Calculated results with some random noise added

| Formula | Symmetry | System | Method | Remark | Result |
|---|---|---|---|---|---|
| zinc-blende GaAs | - | Cu at a Ga site paired with a V_As vacancy | approximate HSE06 | the host may rearrange around Cu_Ga–v_As(-3) | ε(-1/-3) measured down from the conduction band edge -0.42 eV |
| alpha-quartz SiO2 | P3221 | S_O-Li_i complex | approximate HSE06 | S_O–Li_i(+1) is lower with its parts further apart; the host may rearrange around S_O–Li_i(-1) | +1/-1 level below the conduction band minimum 2 eV |
| zinc-blende SiGe | F-43m | single P atom replacing Ge as a nearest neighbour of a single C atom replacing Si, an ordered alloy | approximate HSE06 | C_Si–P_Ge(0) can rearrange into a lower defect; C_Si–P_Ge(-1) can rearrange into a lower defect | 0/-1 level below the conduction band minimum 0.19 eV |
| silicon | - | Al_Si-Fe_i pair | approximate HSE06 | at or just beyond a band edge in HSE06 | depth of the 0/-1 level below the CBM -0.05 eV |
| beta-Ga2O3 | - | Si atom occupying a Ga site paired with Zn on the Ga site | approximate HSE06 | - | CBM-referenced depth of ε(+1/0) 3.67 eV |
| diamond | - | H atom at an interstitial site | approximate HSE06 | - | +1/0 transition level relative to the CBM (downward) 3.83 eV |
| θ-Al2O3 | C2/m | nearest-neighbor pair of N on the O site and Hf replacing an Al atom | approximate HSE06 | - | energy of the +1/0 transition below the conduction band bottom 5.64 eV |
| bulk 2H-MoS2 | - | nitrogen atom occupying a sulfur site paired with substitutional phosphorus on the sulfur sublattice | approximate HSE06 | N_S–P_S(-2) has its parts in two layers | transition level below conduction band (0/-2) 1.24 eV |